Estimates, from a fitted model

# ML-estimated bandgap [eV]; ML-estimated indentation hardness [HV]; ML-estimated ΔH_f [eV/atom]; ML-estimated Young's modulus [gigapascals]; ML-estimated Debye θ [K]
PRuN: 1.38 1752 -0.37 403 654
Li0.88Zn0.05C1.95Al0.12N3 (Cmc2_1, orthorhombic): 4.63 386 -0.16 47.6 456
Na3NiGePS7 (P2_1/m, monoclinic): 2.01 199 -0.83 39.2 267
scandium cerium telluride ScCeTe3: 0.54 212 -1.55 64 204
Cs3Er0.34La1.66Br9: 5.22 57 -2.25 19.4 134
Cu2B5BrO9: 3.23 1556 -2.17 228 695
C0.25N0.75: 3.95 210 0.59 19.4 287
Gd(CuO)3: 2.33 391 -1.72 77 286
Sr4LiSiPO9: 6.39 608 -3.21 112 449
Li0.5Zn0.5Ge1.1Ga0.9N3: 3.30 1340 -0.52 221 585
CsY2Tl3Sb4Se11: 1.10 87 -0.80 40.0 168
gallium chromium oxide GaCrO3: 3.14 1698 -2.31 278 633
MnC2(OP)2: 2.96 459 -0.66 42.4 310
RbV(SiSb3)2: 0.40 337 -0.21 42.1 176
Sr2NdAlSe5: 2.58 307 -1.93 63 237
Ba5Zn(Al2Se5)3: 3.30 221 -1.62 43.5 205
GdTeS: 0.97 249 -1.70 74 229
Cs2Ge3(SbS5)2: 2.52 120 -0.66 28.9 191
cesium cadmium copper bromide Cs2Cd0.8Cu0.2Br4 (P2_1, monoclinic): 2.79 72 -1.62 15.2 116
zinc cadmium phosphide Zn1.73Cd1.27P2: 1.03 274 -0.29 78 269
Ba2Dy0.06Ho0.94InS5: 2.92 293 -1.98 67 253
CsAlC2N2: 4.34 342 -0.42 34.1 232
CoPSe: 0.43 1219 -0.51 263 507
Al3Fe3RuO11: 1.67 1371 -2.35 241 640
Na2GePb0.95Ba0.05S4: 2.42 153 -0.90 38.1 221
K2Sm4WSe2O8: 2.24 499 -2.93 101 297
ordered W0.5Mo0.5O2: 0.91 1416 -2.08 277 518
NiAl12(H5O12)2: 5.12 1067 -2.61 255 850
ordered Mg0.5Zn1.5HgIn2S6: 2.37 218 -0.78 56 237
Na1.8Cs7.2GdTe6: 2.51 67 -1.28 16.3 111
FeGeS3: 1.70 294 -0.53 60 277
cobalt selenide Co2Se3: 0.32 455 -0.37 117 322